Values estimated by a neural network (not simulated directly)

ML-r2SCAN gives a (3-2-12) slab of rhombohedral Cu6Hg3V4S12 (R3) a surface energy of 0.33 J/m².
ML-r2SCAN predicts that a (011) slab of orthorhombic Sc6FeP2 (Pmc2_1) has a surface energy of 1.34 J/m².
ML-r2SCAN predicts that amorphous (SiO2)0.791(Na2O)0.099(P2O5)0.064(BaO)0.047 (remark: a learned potential made the glass) has a static dielectric constant of 5.06.
ML-r2SCAN+rVV10 with HSE06 band edges gives the orthorhombic InBr (010)/rhombohedral Ba2PCl (0001) heterointerface a valence offset (film less substrate) of -0.37 eV.
ML-r2SCAN+rVV10 with HSE06 band edges gives Pnnm PtGe2(101) on Fm-3m PbS(100) (remark: this method failed a lab check) an electron barrier of -0.05 eV.
ML-HSE06 gives the Te(i) defect in hexagonal ZnTe (P6_3mc) (remark: further charges may be stable) a transition level above valence band (+1/0) of 0.30 eV.
ML-r2SCAN+rVV10 predicts that the hexagonal MnTe (10-10)/rhombohedral LiNbO3 (11-20) interface (remark: this method failed a lab check) has a work of separation of 0.57 J/m².
an ML model of the study of adsorption in HSE06+D4 (starting from r2SCAN's structures) gives a (0001) slab of rhombohedral TaNbSnC (R-3m) an adsorption energy of S by HSE06+D4 of -0.38 eV.